crystal  space group  theory  hole mass [m_e]
BaSnSb2S6  P21/c  ML-r2SCAN  1.34